CaNd2Ir2H12Te in P21/m, (10-2) surface by ML-DFT-r2SCAN (remark: 4f levels left out) => E_vac − E_VBM 5.16 eV
tetragonal dinickel boride (211)/perovskite yttrium scandate (001) stack, coincidence cell 4 by ML-r2SCAN+rVV10 with HSE06 band edges (remark: this method failed a lab check) => φ_Bn 3.09 eV
zirconium silicon selenide–monolayer zirconium nitride chloride interface by ML-r2SCAN+rVV10 with HSE06 band edges (remark: this method failed a lab check) => φ_Bn 0.37 eV
TlLuGeS3 in P21/m by ML-r2SCAN and r2SCAN+rVV10 => ion-clamped dielectric constant 7.72